Estimated by a model fitted to DFT

cubic SnF3(110) deposited on rhombohedral KTbS2(10-14) by ML-r²SCAN+rVV10 => ideal work of separation 0.5 J m-2
P6/mmm BaAg5(11-21) on Pm-3m TiTc(110) by ML-r²SCAN+rVV10 => ideal work of separation 2.2 J m-2
F-43m CdTe(110) on P63/mmc WSe2(0001) by ML-r²SCAN+rVV10 => ideal work of separation 0.2 J m-2
I4122 CdAs2(100) on P-3m1 CaCd2Sb2(0001) by ML-r²SCAN+rVV10 => ideal work of separation 0.9 J m-2